Estimates, from a fitted model

Table. ML-estimated volume per atom [Å³ per atom].
TaSnH4OF3, 12.43
RbGaAs3H5O12, 12.43
Li-Bi-Pt compound Li2BiPt, 16.66
Na2LiBO3 [C2], 10.75
Y2Cr0.1Ga0.9SbO7, 11.95
Li2MgH32Te2O24, 8.50
VAg5SeO4, 15.88
HoAl3(InO3)4, 11.19
cesium niobium chloride Cs2NbCl6, 30.4
K3EuSi2O7 [P63/mcm], 15.52
sodium rhenium silver selenide NaReAgSe3, 23.0
CdO5Te, 13.23
KHI2Br12, 32.7
barium scandium iron oxide Ba2ScFeO5, 15.45
ZnFeSiS4(SH), 19.10
orthorhombic W3N2O10 [Pnma], 14.44